crystal  space group  theory  remark  result
Fr5CuO2Te  P4/mmm  ML-r2SCAN+rVV10  -  m_h 2.03 m_e
In0.4375Ga0.5625As0.625P0.375/GaAs on GaAs(001)  -  ML-HSE06 with spin–orbit coupling  this method failed a lab check  barrier height for holes going from In₀.₄₃₇₅Ga₀.₅₆₂₅As₀.₆₂₅P₀.₃₇₅ to GaAs -0.04 eV